Surrogate-model predictions for possibly hypothetical materials:

ML-r²SCAN+rVV10 gives LaGaO₃ (100) (Pnma) grown on AlAs (110) (F-43m) (remark: this method failed a lab check) a work of separation of 1.91 J/m².

ML-r²SCAN+rVV10 gives LiTl (110) (Pm-3m) grown on InAs (100) (F-43m) (remark: this method failed a lab check) a work of separation of 1.15 J/m².